Estimates from a network trained on simulations for possibly hypothetical materials.

Calculations on nitrogen vacancy diffusion in Hf₂MgLuO₅N (space group P2₁, #4) (ion charge: 1, path: the easiest) with ML-HSE06 on a learned potential's paths yield an Em of 2.26 eV.